A fitted model's guesses for known or invented materials

* ThCr2Fe4Cu6Pb (space group I-4): ML-DFT (r2SCAN) lowest plasma frequency 1.59 eV
* MgRh6Ga5 (space group Cmmm): ML-DFT (r2SCAN) lowest plasma frequency 4.26 eV
* V2B (space group Pnma): ML-DFT (r2SCAN) lowest plasma frequency 3.16 eV
* Ba3Pd4Ag2 (space group C2/m): ML-DFT (r2SCAN) lowest plasma frequency 2.30 eV